Estimates for ideal, clean interfaces

When cubic PrMg (100) on an orthorhombic YGe3 (010) substrate is calculated with ML-predicted r²SCAN+rVV10, the work of separation is 3.2 J/m².